Surrogate-model predictions

[ML-r²SCAN+rVV10] Fm-3m HfO2(110) on P-31m CdAs2O6(10-10): ideal work of separation = 1.82 J m-2
[ML-r²SCAN+rVV10] hexagonal Ta2GaC(0001)/tetragonal SrMoO4(001) interface (remark: this method failed a lab check: work of separation): ideal work of separation = 1.84 J m-2
[ML-r²SCAN+rVV10] tetragonal Hf3Ge2(100)/tetragonal KAlF4(001) interface (remark: this method failed a lab check: work of separation): ideal work of separation = 0.67 J m-2
[ML-r²SCAN+rVV10] ζ-Fe2N-type W2C(101)/TiN(001) interface (remark: this method has passed no lab check, and failed one on pairs that react): ideal work of separation = 3.05 J m-2